Estimated by a model fitted to DFT

| Crystal | System | Method | Remark | Result |
|---|---|---|---|---|
| monoclinic HfO2 | Te_O-V_O pair in the +2 charge state | ML-predicted r2SCAN | - | hopping barrier for long-range diffusion 2.96 eV |
| 4H-SiC | Cl_C substitution paired with tellurium substituting for silicon | ML-HSE06 | shallow levels aren't counted | thermodynamic +2/+1 level above the valence band 1.88 eV |